Task: estimate the ML model of a dielectric-dependent hybrid + spin-orbit coupling result for the BaSnO₃/Ba₀.₅Pb₀.₅Zr₀.₅Sn₀.₅O₃ heterojunction, coherently strained to (001)-oriented PbSnO₃ (remark: this method failed a lab check).
Answer: conduction band offset (second layer relative to the first layer) 2.07 eV

Q: What does an ML model of a dielectric-dependent hybrid + spin-orbit coupling give for β-Al1.5In0.25Ga0.25O3/β-Al0.25In0.25Ga1.5O3 on β-Ga2O3(010) (remark: this method failed a lab check)?
A: The conduction band offset (second layer relative to the first layer) is -0.97 eV.

Q: What does an ML model of a dielectric-dependent hybrid + spin-orbit coupling give for the KNbO₃/PbHfO₃ heterojunction, coherently strained to (001)-oriented SrTiO₃ (remark: this method failed a lab check)?
A: The conduction band offset (second layer relative to the first layer) is 0.96 eV.

Q: What does an ML model of a dielectric-dependent hybrid + spin-orbit coupling give for the Pb₀.₅Ba₀.₅HfO₃/PbSn₀.₂₅Zr₀.₇₅O₃ heterojunction, coherently strained to (001)-oriented SrTiO₃ (remark: this method failed a lab check)?
A: The conduction band offset (second layer relative to the first layer) is -0.62 eV.

Task: estimate the ML model of a dielectric-dependent hybrid + spin-orbit coupling result for the BaSnO₃/SrHfO₃ heterojunction, coherently strained to (001)-oriented KNbO₃ (remark: this method failed a lab check).
Answer: conduction band offset (second layer relative to the first layer) 2.93 eV

Q: What does an ML model of a dielectric-dependent hybrid + spin-orbit coupling give for the Pb₀.₅Sr₀.₅SnO₃/KNb₀.₂₅Ta₀.₇₅O₃ heterojunction, coherently strained to (001)-oriented LaScO₃ (remark: this method failed a lab check)?
A: The conduction band offset (second layer relative to the first layer) is -0.37 eV.

Q: What does an ML model of a dielectric-dependent hybrid + spin-orbit coupling give for Y0.5Bi0.5ScO3/NaSbO3 on SrGeO3(001) (remark: this method failed a lab check)?
A: The conduction band offset (second layer relative to the first layer) is -2.16 eV.

Q: What does an ML model of a dielectric-dependent hybrid + spin-orbit coupling give for the β-Ga₁.₅In₀.₅O₃/β-AlGaO₃ heterojunction, coherently strained to (001)-oriented β-Al₀.₅In₀.₅GaO₃ (remark: this method failed a lab check)?
A: The conduction band offset (second layer relative to the first layer) is 1.04 eV.

Q: What does an ML model of a dielectric-dependent hybrid + spin-orbit coupling give for the Ba₀.₅Pb₀.₅Hf₀.₇₅Ti₀.₂₅O₃/BiScO₃ heterojunction, coherently strained to (001)-oriented PbTiO₃ (remark: this method failed a lab check)?
A: The conduction band offset (second layer relative to the first layer) is 0.24 eV.

Task: estimate the ML model of a dielectric-dependent hybrid + spin-orbit coupling result for the LaIn₀.₇₅Sc₀.₂₅O₃/BiLu₀.₇₅In₀.₂₅O₃ heterojunction, coherently strained to (001)-oriented PrScO₃ (remark: this method failed a lab check).
Answer: conduction band offset (second layer relative to the first layer) -1.11 eV

Q: What does an ML model of a dielectric-dependent hybrid + spin-orbit coupling give for the β-Ga₁.₂₅Al₀.₇₅O₃/β-AlGa₀.₅In₀.₅O₃ heterojunction, coherently strained to (001)-oriented β-Al₁.₂₅Ga₀.₇₅O₃ (remark: this method failed a lab check)?
A: The conduction band offset (second layer relative to the first layer) is -0.69 eV.

Q: What does an ML model of a dielectric-dependent hybrid + spin-orbit coupling give for the NaNbO₃/LaSc₀.₅Al₀.₅O₃ heterojunction, coherently strained to (001)-oriented SrTiO₃ (remark: this method failed a lab check)?
A: The conduction band offset (second layer relative to the first layer) is 3.01 eV.

Q: What does an ML model of a dielectric-dependent hybrid + spin-orbit coupling give for the LaSc₀.₅Al₀.₅O₃/KNbO₃ heterojunction, coherently strained to (001)-oriented KTa₀.₅Nb₀.₅O₃ (remark: this method failed a lab check)?
A: The conduction band offset (second layer relative to the first layer) is -3.32 eV.

Q: What does an ML model of a dielectric-dependent hybrid + spin-orbit coupling give for the β-Ga₁.₅Al₀.₅O₃/β-In₀.₅Al₀.₅GaO₃ heterojunction, coherently strained to (001)-oriented β-Al₀.₅Ga₁.₅O₃ (remark: this method failed a lab check)?
A: The conduction band offset (second layer relative to the first layer) is -0.48 eV.

Task: estimate the ML model of a dielectric-dependent hybrid + spin-orbit coupling result for LaScO3/Sr0.5Pb0.5Zr0.25Sn0.75O3 on PrScO3(001) (remark: this method failed a lab check).
Answer: conduction band offset (second layer relative to the first layer) -1.45 eV

Task: estimate the ML model of a dielectric-dependent hybrid + spin-orbit coupling result for the NaNbO₃/CaSnO₃ heterojunction, coherently strained to (001)-oriented BaTiO₃ (remark: this method failed a lab check).
Answer: conduction band offset (second layer relative to the first layer) 0.79 eV

Q: What does an ML model of a dielectric-dependent hybrid + spin-orbit coupling give for the β-AlGa₀.₇₅In₀.₂₅O₃/β-AlGaO₃ heterojunction, coherently strained to (−201)-oriented β-Ga₂O₃ (remark: this method failed a lab check)?
A: The conduction band offset (second layer relative to the first layer) is 0.18 eV.

Q: What does an ML model of a dielectric-dependent hybrid + spin-orbit coupling give for the β-Al₁.₂₅In₀.₂₅Ga₀.₅O₃/β-In₀.₅Al₁.₅O₃ heterojunction, coherently strained to (−201)-oriented β-Al₁.₂₅Ga₀.₇₅O₃ (remark: this method failed a lab check)?
A: The conduction band offset (second layer relative to the first layer) is 0.19 eV.

Q: What does an ML model of a dielectric-dependent hybrid + spin-orbit coupling give for K0.5Na0.5TaO3/SrSn0.5Ge0.5O3 on PbHfO3(001) (remark: this method failed a lab check)?
A: The conduction band offset (second layer relative to the first layer) is -0.86 eV.

Q: What does an ML model of a dielectric-dependent hybrid + spin-orbit coupling give for the KNbO₃/Pb₀.₅Ba₀.₅TiO₃ heterojunction, coherently strained to (001)-oriented PbSn₀.₇₅Ti₀.₂₅O₃ (remark: this method failed a lab check)?
A: The conduction band offset (second layer relative to the first layer) is 0.31 eV.

Q: What does an ML model of a dielectric-dependent hybrid + spin-orbit coupling give for LaInO3/Sr0.5Pb0.5SnO3 on LaYO3(001) (remark: this method failed a lab check)?
A: The conduction band offset (second layer relative to the first layer) is -1.40 eV.

Task: estimate the ML model of a dielectric-dependent hybrid + spin-orbit coupling result for the La₀.₅Bi₀.₅Sc₀.₅In₀.₅O₃/PbSnO₃ heterojunction, coherently strained to (001)-oriented SrZr₀.₅Hf₀.₅O₃ (remark: this method failed a lab check).
Answer: conduction band offset (second layer relative to the first layer) -1.05 eV

Task: estimate the ML model of a dielectric-dependent hybrid + spin-orbit coupling result for SrSnO3/Ca0.5Pb0.5SnO3 on NdLuO3(001) (remark: this method failed a lab check).
Answer: conduction band offset (second layer relative to the first layer) 0.33 eV

Task: estimate the ML model of a dielectric-dependent hybrid + spin-orbit coupling result for the PbSn₀.₇₅Zr₀.₂₅O₃/AgSbO₃ heterojunction, coherently strained to (001)-oriented PbZr₀.₅Ge₀.₅O₃ (remark: this method failed a lab check).
Answer: conduction band offset (second layer relative to the first layer) -2.65 eV